Predictions of a model fitted to DFT for real and hypothetical materials

| Formula | Method | Schottky barrier to the conduction band [eV] |
|---|---|---|
| Pb(111) on a BaWO4(101) (scheelite structure) substrate | ML-r²SCAN+rVV10 with HSE06 band edges | 2.71 |
| Pd(111) on HfGeO4(001) (scheelite structure) | ML-r²SCAN+rVV10 with HSE06 band edges | 2.34 |
| Pd(001) on an YVO4(110) (zircon structure) substrate | ML-r²SCAN+rVV10 with HSE06 band edges | 0.73 |
| Sr(111) on Al2O3(0001) (corundum structure) | ML-r²SCAN+rVV10 with HSE06 band edges | 2.81 |